ML-r²SCAN with HSE06 band edges gives a Hf<sub>2</sub>Ni/AlGaN<sub>2</sub> (0001) Schottky contact (remark: this method failed a lab check) an E<sub>c</sub> − E<sub>F</sub> at the interface of 0.89 eV.